Estimated by a model fitted to DFT

Q: What does estimated r2SCAN+rVV10 give for Pm-3m Ti3AlC(100) on P-3m1 Ge2As2Te5(0001) (remark: this method failed a lab check: work of separation)?
A: The W_sep is 1.82 J/m^2.

Q: What does estimated r2SCAN+rVV10 give for zinc oxide (101̄0) on a boron(011̄2) substrate?
A: The W_sep is 3.08 J/m^2.

Task: estimate the estimated r2SCAN+rVV10 result for molybdenum disilicide (101) on a silicon carbide (110) (F4̄3m) substrate (remark: this method failed a lab check: work of separation).
Answer: W_sep 3.8 J/m^2

Task: estimate the estimated r2SCAN+rVV10 result for ThRh₃(111) on a thallium(101̄0) substrate.
Answer: W_sep 2.2 J/m^2

Q: What does estimated r2SCAN+rVV10 give for hafnium disilicide (010) on a LaCu₂(0001) substrate?
A: The W_sep is 3.35 J/m^2.

Q: What does estimated r2SCAN+rVV10 give for Ru₄Si₃(001) on a selenium dioxide (100) substrate (remark: this method failed a lab check: work of separation)?
A: The W_sep is 1.31 J/m^2.

Task: estimate the estimated r2SCAN+rVV10 result for Pb(111) on LiNbO3(11−20) (lithium niobate structure) (remark: this method failed a lab check: a work of adhesion's change between two substrates).
Answer: W_sep 0.36 J/m^2

Q: What does estimated r2SCAN+rVV10 give for Cmcm CrB(010) on Pm-3m CsPbBr3(100) (remark: this method failed a lab check: work of separation)?
A: The W_sep is 1.21 J/m^2.

Q: What does estimated r2SCAN+rVV10 give for ruthenium(0001) on a gallium phosphide (110) substrate (remark: this method failed a lab check: work of separation)?
A: The W_sep is 3.03 J/m^2.

Q: What does estimated r2SCAN+rVV10 give for FeNi₃(111) on a hexagonal cadmium sulfide (0001)A substrate (remark: this method failed a lab check: work of separation)?
A: The W_sep is 1.89 J/m^2.

Task: estimate the estimated r2SCAN+rVV10 result for hafnium carbide (100) on an ytterbium disilicide (101̄1) substrate.
Answer: W_sep 1.62 J/m^2

Q: What does estimated r2SCAN+rVV10 give for ytterbium disilicide (112̄1) on a fcc cobalt(100) substrate?
A: The W_sep is 3.57 J/m^2.